README: all listed values are machine-learned estimates of what the stated method would give and should not be cited as calculations or measurements. Some random noise has been added.

ML-estimated r2SCAN | Al substituting for Si at the interface of Si(111) with an overlayer of ReSi (remark: an idealized interface) | segregation energy | about -0.8 eV
System: In(101) on Al2O3(0001) (corundum structure) with F at a coverage of 1.17 ML where the two meet (remark: this method failed a lab check: a work of adhesion's change between two substrates); functional: ML-estimated r2SCAN+rVV10; work of separation (relaxed, with the impurity staying on whichever surface gives the lower energy): 1.5 J/m².
ML-estimated HSE06 predicts the pair binding strength (energy by which the neutral pair lies below its separate neutral constituents) for an interstitial Mn atom immediately neighbouring H occupying one Si site in SiGe to be 2.3 eV.
As for Zn on the Si sublattice at an interface site in the ErBi/Si(111) stack (remark: an idealized interface), the segregation energy (negative when the best interface site is more stable than a site inside the semiconductor) with ML-estimated r2SCAN comes out at -1.9 eV.
